## hexagonal holmium cobaltite (P-62c)
ML-r²SCAN+U and HSE06 results
ν of the strongest IR band: 468 cm⁻¹

## tetragonal PbSr4Se5 (lead strontium selenide) (I4/mmm)
ML-r²SCAN+rVV10 and r²SCAN results
ν of the strongest IR band: 100 cm⁻¹